Machine-learning estimates, not calculations

monoclinic HfO2 [P21/c], Br on O's site next to interstitial Cu / ML-predicted HSE / pair binding energy for Br$_{\mathrm{O}}$′ + Cu$_{\mathrm{i}}$′ → (Br$_{\mathrm{O}}$–Cu$_{\mathrm{i}}$)′′ (positive = bound) 0.68 eV
4H-SiC, diffusion of C-site Hf via C vacancies, net charge +4 / estimated r²SCAN / migration barrier 5.06 eV
alpha-GaN, In$_{\mathrm{Ga}}$–Nb$_{\mathrm{Ga}}$ center / ML-HSE (remark: shallow levels aren't counted) / (2+/1+) thermodynamic transition level above the valence band edge 2.09 eV